Learned estimates of DFT results for materials that may not exist (not simulated directly):

| formula | space group | system | theory | energy of formation [eV] |
|---|---|---|---|---|
| tetragonal O6Pb2SnZr | I4mm | neutral missing Pb atom (v(Pb)), under lead-rich conditions | ML-r2SCAN | 4.4 |
| monoclinic Cu2O5Ru | P21 | neutral missing O atom (v(O)), under oxygen-rich conditions | ML-r2SCAN | 1.3 |
| tetragonal Cu4Pt | I4/m | neutral missing Cu atom (v(Cu)), under copper-rich conditions | ML-r2SCAN | 1.1 |
| CrW2Se4 | C2/m | neutral W vacancy, W-rich | ML-r2SCAN | 0.5 |
| TiRh3 | Pm-3m | neutral Ti vacancy, Ti-rich | ML-r2SCAN | 5.0 |
| orthorhombic Mg4Pd2Y5 | Pbam | neutral missing Y atom (v(Y)), under yttrium-rich conditions | ML-r2SCAN | 1.9 |
| orthorhombic BaCdO6Ti2 | Cmcm | neutral missing O atom (v(O)), under oxygen-rich conditions | ML-r2SCAN | 4.5 |
| painite (Al9BCaO18Zr) | - | neutral missing B atom (v(B)), under boron-rich conditions | ML-r2SCAN | 10.2 |
| In2SnS | I-42d | neutral Sn vacancy, Sn-rich | ML-r2SCAN+rVV10 | 1.5 |
| rhombohedral CsGe4S8 | R-3m | neutral missing S atom (v(S)), under sulfur-rich conditions | ML-r2SCAN+rVV10 | 0.8 |
| Ag3WSe4 | P-43m | neutral Se vacancy, Se-rich | ML-r2SCAN | 2.1 |
| cubic Fe6SbY12 | Im-3 | neutral missing Sb atom (v(Sb)), under antimony-rich conditions | ML-r2SCAN | 3.9 |
| hexagonal ordered Cs0.5Rb0.5ScO2 | P-6m2 | neutral missing Rb atom (v(Rb)), under rubidium-rich conditions | ML-r2SCAN | 2.7 |
| rhombohedral BiScSe3 | R3m | neutral missing Se atom (v(Se)), under selenium-rich conditions | ML-r2SCAN+rVV10 | 2.1 |
| FeNi2InC | P4/mmm | neutral Ni vacancy, Ni-rich | ML-r2SCAN | 0.9 |
| monoclinic IrNiTe4 | P2/m | neutral missing Te atom (v(Te)), under tellurium-rich conditions | ML-r2SCAN | 1.7 |
| tetragonal ordered Cs0.8Li0.2I | I4 | neutral missing I atom (v(I)), under iodine-rich conditions | ML-r2SCAN+rVV10 | 3.6 |
| AlCrMnO4 spinel | Imma | neutral missing O atom (v(O)), under oxygen-rich conditions | ML-r2SCAN+U | 6.0 |
| monoclinic FeHfMnN3 | C2/m | neutral missing N atom (v(N)), under nitrogen-rich conditions | ML-r2SCAN | 1.4 |
| CoGa2S4 | I-4 | neutral Co vacancy, Co-rich | ML-r2SCAN | 2.9 |
| orthorhombic N4WZr2 | Cmmm | neutral missing N atom (v(N)), under nitrogen-rich conditions | ML-r2SCAN | 2.7 |
| tetragonal BaGeP2 | I-42d | neutral missing Ge atom (v(Ge)), under germanium-rich conditions | ML-r2SCAN | 1.3 |
| cubic CuMg4Pd3Zr4 | P-43m | neutral missing Zr atom (v(Zr)), under zirconium-rich conditions | ML-r2SCAN | 1.7 |
| tetragonal HfPdZn5 | P4/mmm | neutral missing Pd atom (v(Pd)), under palladium-rich conditions | ML-r2SCAN | 2.2 |